Rough figures, taken from calculations and perturbed at random.

Turning to Cl on S's site next to Nb on Mo's site in 2H-MoS2 (P63/mmc), the approximate HSE06 E_bind (energy released on pairing) for neutral pair from neutral constituents amounts to 1.2 eV.
Q: What is the approximate r2SCAN+rVV10 unrelaxed work of separation W_sep for a Bi(01-12) contact to monolayer Bi2Se3? A: 0.87 J m-2.
For Sn migration by the interstitial mechanism in GaN (P63mc, wurtzite, charge +2), the upper limit on E_mig for 3D diffusion expected from approximate r²SCAN is 2.3 eV.
Approximate r2SCAN (VASP, relaxed) predicts the E_seg relative to the bulk for B for Si in the film (site 3, with 2 Ti and 4 Si as neighbours) at a contact of amorphous Ti0.33Si0.67 on Si, sample 3 to be about -0.35 eV.
The band offset shift (Si0.75Ge0.25 − Si) that approximate HSE06 assigns to Pb incorporated on Ge or Si sites at the boundary between the Si0.75Ge0.25 layer and the underlying Si(110) (1.19×10¹⁴ per cm²) (remark: the alloy is an ordered stand-in) is 0.00 eV.
In approximate r2SCAN+rVV10 with HSE06 band edges, the CBO (ScPtSb relative to BN) associated with the ScPtSb(110)/hexagonal BN(0001) interface is -1.15 eV.
In the approximate r2SCAN+rVV10 description of a Sr2In2O5(100)/ZnSiAs2(101) stack, the interfacial work of separation is 1.04 J m-2.
In the approximate r²SCAN description of In incorporated on Ge or Si sites at the boundary between the Si0.5Ge0.5 layer and the underlying Si(110) (0.6×10¹⁴ per cm²) (remark: the alloy is an ordered stand-in), the segregation energy from bulk Si0.5Ge0.5 is 0.04 eV.
The approximate HSE06 with spin–orbit coupling functional places the CBO (In0.3125Ga0.6875P relative to In0.5625Ga0.4375P) for the Ga0.4375In0.5625P–Ga0.6875In0.3125P heterointerface, strained to GaAs (001) at about 0.33 eV.
Approximate HSE06 puts the metastable trap depth Ec − Et (2+/1+) for the vacancy–C complex (Va_Ga–C_N) in gallium(III) nitride (remark: C_N–v_Ga(+2) can rearrange into a lower defect; C_N–v_Ga can rearrange into a lower defect) at about 1.28 eV.
The approximate r2SCAN (Ansatz, unrelaxed, spin orbit: False) data give the change in n-type Schottky barrier height for B_Si at the a-Hf0.50Si0.50/Si contact (sample 4, plane 1, site 2, neighbours: 1 Hf, 3 Si) as about -0.02 eV.
